Surrogate-model predictions for possibly hypothetical materials (not simulated directly):

At the ML-r²SCAN level, K2 P4 Sn1 Zn3 in Cm shows a cohesive energy of 2.72 eV per atom.

At the ML-r²SCAN+rVV10 level, Hg1 Na2 Te2 in I-42d shows a cohesive energy of 2.30 eV per atom.

At the ML-r²SCAN+rVV10 level, Ir2 Pd2 Se5 in P1 shows a cohesive energy of 4.52 eV per atom.

According to ML-r²SCAN+rVV10, Cd1 Li2 S2 Sn1 Te2 in C2 has a cohesive energy of 3.20 eV per atom.

According to ML-r²SCAN, Cs3 Na2 O18 Ti8 in Pm has a cohesive energy of 6.04 eV per atom.

At the ML-r²SCAN level, Cu1 Pt2 S4 in P2/m shows a cohesive energy of 4.26 eV per atom.

According to ML-r²SCAN, Ba7 Y5 in Cmmm has a cohesive energy of 2.73 eV per atom.

At the ML-r²SCAN+rVV10 level, Mg3TeS2 in Pmn21 shows a cohesive energy of 3.79 eV per atom.

At the ML-r²SCAN level, Al2 Be2 Li1 Mg2 Na1 Se8 in P-4 shows a cohesive energy of 3.76 eV per atom.

At the ML-r²SCAN level, InCu13Pd15 in P63/mmc shows a cohesive energy of 4.09 eV per atom.

At the ML-r²SCAN level, Ga1 La3 Pd1 in P-1 shows a cohesive energy of 4.32 eV per atom.

According to ML-r²SCAN, Cs2GaReN4 in Pmn21 has a cohesive energy of 4.34 eV per atom.

At the ML-r²SCAN+rVV10 level, Ir1 Te16 Ti15 in Im-3m shows a cohesive energy of 4.55 eV per atom.

At the ML-r²SCAN level, Ag5 Au1 Ni2 in Amm2 shows a cohesive energy of 3.23 eV per atom.

According to ML-r²SCAN, Cu1 Sc3 Se2 in C2/m has a cohesive energy of 4.73 eV per atom.

According to ML-r²SCAN, Al1 Mn2 Pt1 Si2 in P4mm has a cohesive energy of 4.58 eV per atom.

At the ML-r²SCAN level, Li3 S8 Ti1 Tm3 in R-3m shows a cohesive energy of 5.04 eV per atom.

At the ML-r²SCAN+rVV10 level, F4 Li2 Sr1 in Cmcm shows a cohesive energy of 4.85 eV per atom.

At the ML-r²SCAN level, Ba2Sc2Ni5Pt2Rh2 in P-3m1 shows a cohesive energy of 4.87 eV per atom.

At the ML-r²SCAN level, K2Cu2CeS4 in C2/m shows a cohesive energy of 4.16 eV per atom.

At the ML-r²SCAN+rVV10 level, P1 Pt1 S4 Sb1 in P-1 shows a cohesive energy of 3.87 eV per atom.

At the ML-r²SCAN level, Ag5 Ca1 Y4 in P4/mmm shows a cohesive energy of 3.59 eV per atom.

According to ML-r²SCAN, Au4 Mn1 Sc1 in P4/mmm has a cohesive energy of 4.06 eV per atom.

At the ML-r²SCAN+rVV10 level, LaSc3SiGe3Bi2 in P4/mmm shows a cohesive energy of 4.58 eV per atom.